Machine-learning estimates, not calculations

Q: What does ML-estimated HSE06 give for substitutional Sb on the In sublattice paired with a Ti atom occupying an In site in zinc-blende InP?
A: The binding energy (positive if they attract) (between neutral defects) is 0.17 eV.

Task: estimate the surrogate HSE06 result for a nearest-neighbor pair of a Li_i interstitial and phosphorus in place of one beryllium atom in alpha-BeO (remark: shallow levels aren't counted).
Answer: energy of the +2/0 transition above the valence band top 5.5 eV